Learned estimates of DFT results.

compound	space group	case	method	result
GaAl4As5	R3m	temperature: 300	ML-DFT (r2SCAN)	r2SCAN-BTE orientationally averaged lattice thermal conductivity at room temperature in the isotopically pure limit 50 W/m-K
Ag3Pt8AuS12	Pmc21	300 K	ML-DFT (r2SCAN)	isotopically pure lattice thermal conductivity 3.8 W/m-K